Surrogate-model predictions.

[an ML model of a dielectric-dependent hybrid with spin–orbit coupling] junction between KSbO3 and SrxCa1−xTiO3 (x = 0.5), (001) orientation, at the in-plane lattice constant of Ba0.5Pb0.5Hf0.5Ti0.5O3 (remark: this method failed a lab check): electron barrier from the first layer into the second = 2.59 eV